- Ti3Mn3BiC2 [P4mm]: ML-r²SCAN bulk modulus B 107 GPa